Properties predicted by machine learning for known or invented materials (not first-principles results).

Within ML-r2SCAN+rVV10, AgIn₅Se₈ (001)/GaP (111)B (remark: this method failed a lab check) is found to have a work of separation (WoS) of 0.88 J m⁻².
Within ML-r2SCAN+rVV10 with HSE06 band edges, an AuSn (101̄0)/SnO₂ (100) Schottky contact (remark: this method failed a lab check) is found to have an n-type Schottky barrier height of -0.42 eV.
Within ML-DFT-r2SCAN, ErTiSi (P4/nmm) is found to have a shear elastic modulus of 60 GPa.
Cu₆La₂Si₃ (P6̄2m, No. 189) was studied in ML-DFT-r2SCAN, where its shear elastic modulus equals 44.5 GPa.
Within ML-r2SCAN with HSE06 band edges, Cl substituting for O (Cl_O) in Co₂CaO₄ (Pnma, No. 62) (in the growth that favours it most) (remark: further charges may be stable) is found to have a formation energy ΔE_f with the Fermi level at the center of the bandgap of 3.17 eV.
Within ML-DFT-r2SCAN, W₃V in contact with amorphous ZrO₂ (remark: a learned potential made the glass) is found to have a work of adhesion W_ad for rigid separation of 3.32 J m⁻².
Within ML-r2SCAN+rVV10 with HSE06 band edges, a Nb₃Ge (111)/Y₆WO₁₂ (112̄0) Schottky contact (remark: this method failed a lab check) is found to have an n-type Schottky barrier height of 0.54 eV.
Within ML-DFT-r2SCAN, AlAgSr (Imm2, No. 44) is found to have a shear elastic modulus of 23.1 GPa.